Machine-learning estimates, not calculations

compound; symmetry; system; theory; remark; result
beta-Ga2O3; C2/m; substitutional Lu on the Ga site in the first coordination shell of Zn on the Ga sublattice; estimated HSE06; -; pair binding energy for a Fermi level at mid-gap 0.07 eV
bixbyite Y2O3; -; nearest-neighbor pair of S in place of one O atom and substitutional Ag on the Y sublattice; estimated HSE06; shallow levels aren't counted; thermodynamic charge transition level (+2/0) from the valence band 1.92 eV